crystal  space group  method  CBM effective mass [m₀]
monoclinic Cs6YIn2Ag3Cl18  P2/m  ML-r2SCAN meta-GGA  0.58
pyrochlore Lu2Mn2O7  -  ML-r2SCAN+U  0.92
tetragonal Ba2Mg2As2O  I4/mmm  ML-r2SCAN+rVV10  0.266
monoclinic Ba3GeSe4  Pm  ML-r2SCAN+rVV10  0.53
orthorhombic PrCrO3  -  ML-r2SCAN+U  1.11
trigonal bismuth titanium tantalum oxide (BiTiTaO6)  P-31c  ML-r2SCAN meta-GGA  1.20
Bi2SSe2  Immm  ML-r2SCAN+rVV10  0.168
monoclinic copper tantalum oxide (Cu5Ta3O10)  C2/m  ML-r2SCAN+U  1.87
orthorhombic potassium gallium hydride (KGaH2)  Cmcm  ML-r2SCAN meta-GGA  0.247
orthorhombic strontium lead titanium oxide (Sr2Pb2Ti3O10)  Immm  ML-r2SCAN meta-GGA  0.98
monoclinic magnesium zirconium oxide (Mg2Zr3O8)  C2/m  ML-r2SCAN meta-GGA  1.12
rhombohedral sodium lithium cerium oxide (Na2Li6CeO6)  R-3  ML-r2SCAN meta-GGA  42
orthorhombic cesium thallium manganese sulfide (CsTlMn2S4)  Cmcm  ML-r2SCAN+rVV10  1.59
monoclinic strontium lanthanum gold selenide (SrLaAuSe3)  P21/m  ML-r2SCAN+rVV10  0.34
V3BiSb2Pd3O18  P1  ML-r2SCAN meta-GGA  2.62
BaLa2Ga2O7  C2  ML-r2SCAN meta-GGA  0.54
cubic Na3SbO4  I-43m  ML-r2SCAN, without spin-orbit coupling, over all directions  0.42
trigonal barium magnesium antimonide (BaMg2Sb2)  P-3m1  ML-r2SCAN+rVV10  0.36
BaTa2O6  P4/m  ML-r2SCAN meta-GGA  0.86
monoclinic rubidium silver bismuth chloride (RbAgBiCl6)  C2  ML-r2SCAN+rVV10  16.6
tetragonal potassium lithium manganese selenide (KLiMnSe2)  I-4m2  ML-r2SCAN meta-GGA  2.05
rhombohedral TaV2Sb3O15  R3  ML-r2SCAN meta-GGA  2.02
Cu8Ni2Mo3O20  P-1  ML-r2SCAN+U  8.1
orthorhombic strontium chromium rhodium oxide (SrCrRhO4)  Pnma  ML-r2SCAN meta-GGA  1.78